Estimates, from a fitted model

Columns: ML-estimated volume per atom [Å³]; ML-estimated coefficient of thermal expansion [10⁻⁶/K]; ML-estimated Young's modulus [GPa]; ML-estimated compression modulus [gigapascals]; ML-estimated Debye temperature [K]
Co0.95B0.05: 10.9, 13, 213, 194, 452
CsGdSnS3: 29, 17, 43.3, 29.6, 191
MgVCl6 (P-1): 23, 26, 28.5, 15.8, 230
As2Pd3S8: 22, 15, 28.7, 18.3, 186
InAu2: 18.6, 21, 70, 103, 157
Li5Tl3O: 17.1, 33, 46.4, 37.0, 209
Nd2CuIrN4: 13.3, 9, 178, 161, 361
SrTm2Se4: 27, 12, 75, 59, 230